These calculated values have been blurred a little, so none is exact.

Result for P63/mmc Ti2AlN(10-10) on F-43m CdSe(110) (remark: this method failed a lab check: a barrier's change between two metals on one substrate), approximate r²SCAN+rVV10 with HSE06 band edges level, Schottky barrier Φp: 1.22 eV.
Turning to a TiSi₂(010) [Fddd]/ZrO₂(001) [P4₂/nmc] Schottky contact (remark: this method failed a lab check: a barrier's change between two metals on one substrate), the approximate r²SCAN+rVV10 with HSE06 band edges Schottky barrier Φp amounts to 5.13 eV.
The short answer is that the approximate r²SCAN with HSE06 band edges Schottky barrier Φp for CdSe(10-10) contacted by RhPb₂ (remark: this method failed its lab check) is 1.0 eV.
For Si(110) contacted by Hf, approximate r²SCAN with HSE06 band edges gives the Schottky barrier Φp as 0.57 eV.
The approximate r²SCAN with HSE06 band edges data give the Schottky barrier Φp for crystalline Nb3TiC4 on amorphous ZrO2 with 7 O/nm² between them (remark: a learned potential made the glass; doubtful) as 3.41 eV.
